Values estimated by a neural network for materials that may not exist (not simulated directly):

Within ML-r2SCAN+rVV10 shifted to the HSE06 gap, Ga7Si2Ge7As7S10 (No. 119) is found to have a n(589 nm) of 3.40. Within ML-r2SCAN shifted to the HSE06 gap, ZnInRhO4 (No. 91) is found to have a n(589 nm) of 2.26.